Ta2Fe4ZnSn (P4/mmm), (111)-oriented surface by ML-r²SCAN => surface energy γ 2.29 J/m^2
Ca3Ga4O9 (P-1) by ML-r²SCAN => static εr 9.6